Estimates for ideal, clean interfaces

With ML-estimated r²SCAN+rVV10, we obtain for YRh2 (111) (Fd-3m) covered by Ta5N6 (0001) (P63/mcm) a work of separation W_sep of 4.52 J m-2.

With ML-estimated r²SCAN+rVV10, we obtain for Pm-3m BaSnO3(110) on Fm-3m MgO(100) a work of separation W_sep of 0.93 J m-2.

Calculations on ScNi2 (110) (Fd-3m) covered by Ta3Al2C (110) (P4132) with ML-estimated r²SCAN+rVV10 yield a work of separation W_sep of 4.44 J m-2.

With ML-estimated r²SCAN+rVV10, we obtain for TaIrTe4 (001) (Pmn21) covered by Cr2AlC (10-10) (P63/mmc) a work of separation W_sep of 0.8 J m-2.

With ML-estimated r²SCAN+rVV10, we obtain for FeGa3 (101) (P42/mnm) covered by Pm (0001) (P63/mmc) (remark: this method failed a lab check: work of separation) a work of separation W_sep of 3.03 J m-2.

With ML-estimated r²SCAN+rVV10, we obtain for Ta2N (10-10) (P-31m) covered by TiRu (110) (Pm-3m) a work of separation W_sep of 4.28 J m-2.

Calculations on Fd-3m Si(100) on Pm-3m K3OI(110) with ML-estimated r²SCAN+rVV10 yield a work of separation W_sep of 0.39 J m-2.

Calculations on Mo5Si3 (100) (I4/mcm) covered by Pa (101) (I4/mmm) with ML-estimated r²SCAN+rVV10 yield a work of separation W_sep of 4.17 J m-2.

With ML-estimated r²SCAN+rVV10, we obtain for NiSi (001) (Pnma) covered by PdCoO2 (01-15) (R-3m) a work of separation W_sep of 3.43 J m-2.

Calculations on Zr5Al3C (10-10) (P63/mcm) covered by YSi2 (001) (I41/amd) with ML-estimated r²SCAN+rVV10 yield a work of separation W_sep of 3.05 J m-2.

With ML-estimated r²SCAN+rVV10, we obtain for Sr4As2O (001) (I4/mmm) covered by V6Si5 (010) (Ibam) (remark: this method failed a lab check: work of separation) a work of separation W_sep of 1.06 J m-2.

Calculations on CuAu3 (110) (Pm-3m) covered by NbRh3 (100) (Pm-3m) with ML-estimated r²SCAN+rVV10 yield a work of separation W_sep of 4.09 J m-2.